Machine-learning estimates, not calculations

{"compound": "Mn5Si3-type Ti5Si3 (10-10) on an orthorhombic Sr2SnS4 (100) substrate", "method": "ML-estimated r2SCAN+rVV10", "remark": "this method failed a lab check: work of separation", "ideal work of separation (W_sep) [J/m2]": 2.44}